A fitted model's guesses for materials that may not exist (not simulated directly)

Task: estimate the ML-r²SCAN+rVV10 result for Ba3BiAs (Pmmn) (at 300 K).
Answer: lattice thermal conductivity in 100 nm grains 0.50 W/(m K)

Task: estimate the ML-r2SCAN result for BiK<sub>2</sub>O<sub>9</sub>Si<sub>3</sub> (R3, rhombohedral) (temp. 300 K).
Answer: lattice thermal conductivity in 100 nm grains 1.01 W/(m K)

Q: What does ML-r2SCAN give for CdNa<sub>6</sub>O<sub>4</sub> (P6<sub>3</sub>mc, hexagonal) (temp. 300 K)?
A: The lattice thermal conductivity in 100 nm grains is 1.86 W/(m K).

Task: estimate the ML-r²SCAN+U result for Hg5O4Br2 (Ibam) (at 300 K).
Answer: lattice thermal conductivity in 100 nm grains 0.67 W/(m K)

Q: What does ML-r²SCAN+U give for AlBiO<sub>3</sub> (C2/c, monoclinic) (temp. 300 K)?
A: The lattice thermal conductivity in 100 nm grains is 2.70 W/(m K).

Q: What does ML-r²SCAN+U give for PbZnF6 (R-3) (at 300 K)?
A: The lattice thermal conductivity in 100 nm grains is 3.23 W/(m K).

Q: What does ML-r2SCAN give for KLuBeF6 (P21/m) (at 300 K)?
A: The lattice thermal conductivity in 100 nm grains is 1.47 W/(m K).

Task: estimate the ML-r²SCAN+rVV10 result for Mo<sub>32</sub>S<sub>63</sub>Se (P3m1, trigonal) (temp. 300 K).
Answer: lattice thermal conductivity in 100 nm grains 15.7 W/(m K)

Task: estimate the ML-r²SCAN+U result for Ba<sub>4</sub>Mn<sub>3</sub>NdO<sub>12</sub> (R-3m, rhombohedral) (temp. 300 K).
Answer: lattice thermal conductivity in 100 nm grains 1.16 W/(m K)

Task: estimate the ML-r2SCAN result for Ge<sub>3</sub>O<sub>18</sub>Ra<sub>2</sub>Si<sub>3</sub>Ti<sub>2</sub> (P-1, triclinic) (temp. 300 K).
Answer: lattice thermal conductivity in 100 nm grains 2.28 W/(m K)

Task: estimate the ML-r²SCAN+U result for CaF<sub>8</sub>Mg<sub>2</sub>Ni (Cmmm, orthorhombic) (temp. 300 K).
Answer: lattice thermal conductivity in 100 nm grains 6.2 W/(m K)

Task: estimate the ML-r²SCAN+U result for Ga<sub>3</sub>In<sub>3</sub>S<sub>8</sub>Se<sub>8</sub>Tl<sub>2</sub> (C2/c, monoclinic) (temp. 300 K).
Answer: lattice thermal conductivity in 100 nm grains 0.377 W/(m K)